Machine-learning estimates, not calculations

Ti₃SiC₂ (0001)/CaIn₂P₂ (0001) interface; ML-predicted r²SCAN+rVV10 (remark: this method failed a lab check: work of separation); interface separation energy: 2.87 J/m2
Ce (111) deposited on TaN-terminated ε-TaN-structured TaN (0001); ML-predicted r²SCAN+rVV10 (remark: this method has passed no lab check, and failed one on pairs that react); work of interfacial separation per unit area: 3.71 J/m2
TiAl(101) on Si3N4(0001) (α-silicon nitride structure); ML-predicted r²SCAN+rVV10 (remark: this method failed its lab check); work of interfacial separation per unit area: 2.88 J/m2
La₂Si₂O₇ (011)/TaON (100) interface; ML-predicted r²SCAN+rVV10; interface separation energy: 0.86 J/m2
Pm-3m LaMg(111) on Im-3m Li(111); ML-predicted r²SCAN+rVV10; interface separation energy: 1.28 J/m2
Pd (111) deposited on Ni₂B (101); ML-predicted r²SCAN+rVV10 (remark: this method has passed no lab check, and failed one on pairs that react); work of interfacial separation per unit area: 4.15 J/m2
TaSe₃ (001)/Os (0001) interface; ML-predicted r²SCAN+rVV10; interface separation energy: 2.02 J/m2
Pm-3m Cu3Au(110) on P63/mmc MoTe2(0001); ML-predicted r²SCAN+rVV10 (remark: this method failed a lab check: work of separation); interface separation energy: 1.03 J/m2
Y₂C (0001)/ErMg (100) interface; ML-predicted r²SCAN+rVV10; interface separation energy: 1.95 J/m2
La (111) deposited on LaGaO₃ (010); ML-predicted r²SCAN+rVV10 (remark: this method failed a lab check: a work of adhesion's change between two substrates); work of interfacial separation per unit area: 3.44 J/m2
ScNi₂ (111)/TiSe (101̄0) interface; ML-predicted r²SCAN+rVV10; interface separation energy: 2.34 J/m2
Ti₅Se₄ (100)/NiS (112̄0) interface; ML-predicted r²SCAN+rVV10; interface separation energy: 1.52 J/m2